Surrogate-model predictions

surrogate r2SCAN+rVV10 run on Ima2 Sr₂In₂O₅ (100) covered by I4/mmm Ba₂ZnN₂ (001) finished: work of separation (WoS) = 2.12 J m-2
surrogate r2SCAN+rVV10 run on R-3m RbSmO₂ (0001) covered by Cmcm CaPtO₃ (010) finished: work of separation (WoS) = 1.46 J m-2
surrogate r2SCAN+rVV10 run on I4/mcm Ir3Si(101) on F-43m CdTe(111)B (remark: this method failed a lab check: work of separation) finished: work of separation (WoS) = 1.79 J m-2
surrogate r2SCAN+rVV10 run on I-42m Cu₂HgSiTe₄ (001) covered by F-43m CdS (100) finished: work of separation (WoS) = 1.06 J m-2
surrogate r2SCAN+rVV10 run on Fmmm Cs₂P₃ (001) covered by Fm-3m ZrB₁₂ (110) (remark: this method failed a lab check: work of separation) finished: work of separation (WoS) = 0.57 J m-2
surrogate r2SCAN+rVV10 run on Pt₃Sn (111) in contact with IrO₂ (110) (rutile type) (remark: this method has passed no lab check, and failed one on pairs that react) finished: interfacial cleavage energy = 2.26 J m-2
surrogate r2SCAN+rVV10 run on I4/mmm K₂MgH₄ (001) covered by P4/mbm Nb₃B₂ (100) (remark: this method failed a lab check: work of separation) finished: work of separation (WoS) = 0.78 J m-2
surrogate r2SCAN+rVV10 run on Fd-3m ScNi₂ (111) covered by I4/mcm Ta₂B (001) finished: work of separation (WoS) = 4.77 J m-2